formula	symmetry	system	functional	remark	result
amorphous SiO<sub>2</sub>–HfO<sub>2</sub> dielectric stack incorporating a layer of Ti–Rb–O with cation fractions of 75% Ti and 25% Rb	-	-	ML-r²SCAN	a learned potential made the glass; this method failed a lab check; the HfO2 is largely crystalline	threshold voltage shift -0.692 V
ordered ScMg<sub>0.75</sub>Zn<sub>0.25</sub>	P4/mmm	(110) face	ML-r²SCAN	-	workfunction 3.73 eV
bilayer InSiS3	-	-	ML-r²SCAN+rVV10	this method failed a lab check	work of adhesion 0.242 J m-2
CoSi<sub>3</sub>Y<sub>2</sub>	P6<sub>3</sub>/mmc	Si<sub>i</sub> migration, path: the easiest	ML-r²SCAN on a learned potential's paths	-	activation energy for migration 1.10 eV
largely disordered LaW–a-Al<sub>2</sub>O<sub>3</sub> interface, interfacial oxygen 7 nm⁻²	-	-	ML-r²SCAN	a learned potential made the glass	unrelaxed W<sub>sep</sub> 2.69 J m-2
CsO<sub>6</sub>SbSc<sub>2</sub>	R-3	(0001) face	ML-r²SCAN	-	IP 4.38 eV
AlIn–a-ZrO<sub>2</sub> interface, interfacial oxygen 4.5 nm⁻²	-	-	ML-r²SCAN	a learned potential made the glass; this method failed a lab check	effective workfunction Φ<sub>eff</sub> 3.71 eV
Ga<sub>2</sub>HfNi<sub>3</sub>	P-3m1	(11-20) face	ML-r²SCAN	-	workfunction 4.44 eV
Ca<sub>2</sub>N<sub>3</sub>Ta	Cmc2<sub>1</sub>	-	ML-r²SCAN	-	isotopically pure average lattice thermal conductivity at room temperature (r2SCAN, BTE) 14.5 W/m·K
AuErS<sub>2</sub>	Pnma	palladium at the gold position	ML-HSE	further charges may be stable; 4f levels left out	(0/−) level relative to the valence band maximum 1.29 eV
gallium antimonide/InAlSb (25% In) heterojunction on a (001) ZnTe substrate	-	-	ML-HSE06 + SOC	this method failed a lab check	valence band offset (GaSb relative to In<sub>0.25</sub>Al<sub>0.75</sub>Sb) 0.23 eV
a-La<sub>0.8</sub>Hf<sub>0.2</sub>O<sub>1.6</sub> in contact with molybdenum ditelluride monolayer	-	-	ML-r²SCAN with hybrid band edges	a learned potential made the glass; this method failed a lab check	conduction-edge offset (barrier for electrons) 3.12 eV